1. Ca7Zn7GeP7Br11 in R-3m: ML-HSE estimated smallest direct gap including spin–orbit coupling (SOC) 2.1 eV
2. monoclinic CsLiSrCl$_4$ (cesium lithium strontium chloride) in P2$_1$/m: ML-r2SCAN+rVV10 estimated smallest direct gap including spin–orbit coupling (SOC) 5.7 eV
3. orthorhombic GeSb$_2$O$_5$ in Cmc2$_1$: ML-HSE estimated smallest direct gap including spin–orbit coupling (SOC) 3.9 eV
4. triclinic Ag$_5$CdCl$_{12}$ (silver cadmium chloride) in P$\bar{1}$: ML-r2SCAN+rVV10 estimated smallest direct gap including spin–orbit coupling (SOC) 0.5 eV
5. triclinic C$_6$H$_{22}$N$_4$OS$_3$Sn in P$\bar{1}$: ML-r2SCAN+rVV10 estimated smallest direct gap including spin–orbit coupling (SOC) 3.5 eV
6. orthorhombic SnCd$_2$Ca$_2$Ge$_2$Se$_8$ in Pbam: ML-HSE estimated smallest direct gap including spin–orbit coupling (SOC) 1.2 eV
7. monoclinic CuCaSbTe$_3$ in P2$_1$/m: ML-r2SCAN+rVV10 estimated smallest direct gap including spin–orbit coupling (SOC) 0.6 eV
8. hexagonal perovskite Nb$_4$Ba$_5$O$_{15}$: ML-GW (G0W0@r2SCAN) estimated smallest direct gap including spin–orbit coupling (SOC) 4.5 eV
9. orthorhombic Zn$_2$Te$_2$SnO$_7$ in Imm2: ML-HSE estimated smallest direct gap including spin–orbit coupling (SOC) 3.6 eV
10. orthorhombic C$_5$H$_5$AuBrOP in Fdd2: ML-r2SCAN+rVV10 estimated smallest direct gap including spin–orbit coupling (SOC) 2.9 eV
11. cubic Sr$_2$LiIO$_6$ in Fm$\bar{3}$m: ML-GW (G0W0@r2SCAN) estimated smallest direct gap including spin–orbit coupling (SOC) 5.7 eV
12. monoclinic SnSi$_2$S$_5$ in P2/m: ML-r2SCAN+rVV10 estimated smallest direct gap including spin–orbit coupling (SOC) 2.1 eV
13. orthorhombic C$_4$H$_4$BrN$_3$ in Cmce: ML-r2SCAN+rVV10 estimated smallest direct gap including spin–orbit coupling (SOC) 3.3 eV
14. tetragonal Na$_2$KSbS$_4$ in I$\bar{4}$2m: ML-r2SCAN+rVV10 estimated smallest direct gap including spin–orbit coupling (SOC) 2.7 eV
15. perovskite rubidium calcium hydride: ML-HSE estimated smallest direct gap including spin–orbit coupling (SOC) 4.5 eV
16. monoclinic CsYHf$_2$O$_6$ (cesium yttrium hafnium oxide) in P2/m: ML-HSE estimated smallest direct gap including spin–orbit coupling (SOC) 5.4 eV
17. trigonal CaRuF$_6$ (calcium ruthenium fluoride) in P$\bar{3}$1c: ML-HSE estimated smallest direct gap including spin–orbit coupling (SOC) 2.6 eV
18. Rb6US6 in R-3: ML-r2SCAN+rVV10 estimated smallest direct gap including spin–orbit coupling (SOC) 1.1 eV
19. tetragonal Ga$_2$Y$_6$SrBa$_6$O$_{19}$ in I$\bar{4}$m2: ML-HSE estimated smallest direct gap including spin–orbit coupling (SOC) 5.0 eV
20. tetragonal InBiSrCaO$_6$ in P4$_2$/nnm: ML-r²SCAN estimated smallest direct gap including spin–orbit coupling (SOC) 1.6 eV
21. Cs2Dy2In2GePdO10 in P21/c: ML-r²SCAN (remark: 4f levels left out) estimated smallest direct gap including spin–orbit coupling (SOC) 2.1 eV
22. monoclinic YAgW$_2$O$_8$ (yttrium silver tungsten oxide) in C2/m: ML-HSE estimated smallest direct gap including spin–orbit coupling (SOC) 4.5 eV
23. monoclinic RbAlTe$_2$ (rubidium aluminum telluride) in C2/c: ML-r2SCAN+rVV10 estimated smallest direct gap including spin–orbit coupling (SOC) 2.5 eV
24. monoclinic KFeMoO$_5$ (potassium iron molybdenum oxide) in C2/c: ML-HSE estimated smallest direct gap including spin–orbit coupling (SOC) 3.5 eV